Estimated by a model fitted to DFT

formula & functional & remark & work of separation [J/m²] \\
\hline
La (001)/α-cristobalite-structured SiO2 (001) interface & estimated r2SCAN+rVV10 & this method failed a lab check: a work of adhesion's change between two substrates & 2.93 \\
P63/mmc Zr(10-11) on I4/mmm TiH2(112) & estimated r2SCAN+rVV10 & - & 2.75 \\
YGe (010) grown on NaHoS2 (0001) & estimated r2SCAN+rVV10 & this method failed a lab check: work of separation & 0.9 \\
PtGe2 (010) grown on CuInS2 (110) & estimated r2SCAN+rVV10 & this method failed a lab check: work of separation & 1.27 \\
BaSrTi2O6 (110) [perovskite (100)] grown on Cu3NbS4 (100) & estimated r2SCAN+rVV10 & - & 1.03 \\
Fe (110) grown on Mg2SiO4 (100) & estimated r2SCAN+rVV10 & this method failed a lab check: work of separation & 0.88 \\
PtSi (011) grown on Fe3Al (110) & estimated r2SCAN+rVV10 & - & 3.12 \\
B (10-11) grown on tetragonal ZrO2 (001) & estimated r2SCAN+rVV10 & - & 2.71 \\
Cd (0001) grown on Si2N2O (110) & estimated r2SCAN+rVV10 & this method failed a lab check: work of separation & 0.95 \\
HfIr3 (111) grown on ZrRh3 (100) & estimated r2SCAN+rVV10 & - & 4.87 \\
Cu (100) grown on CsCl (100) & estimated r2SCAN+rVV10 & this method failed a lab check: work of separation & 0.54 \\
BaNb4O6 (001) grown on TbAs (100) & estimated r2SCAN+rVV10 & - & 1.79 \\
CrB4 (100) grown on MgSe (100) & estimated r2SCAN+rVV10 & this method failed a lab check: work of separation & 2.4 \\
ScB2 (0001) grown on Hf (0001) & estimated r2SCAN+rVV10 & - & 8.5 \\
ZrB2 (10-11) grown on TaSb2 (20-1) & estimated r2SCAN+rVV10 & - & 1.96 \\
YH2 (110) grown on V (111) & estimated r2SCAN+rVV10 & - & 2.62 \\